Estimates for ideal, clean interfaces

| Crystal | Method | Ideal work of separation [J m⁻²] |
|---|---|---|
| ZrTe(10-10) (P-6m2)/Ni(100) (Fm-3m) junction | ML-estimated r2SCAN+rVV10 | 2.04 |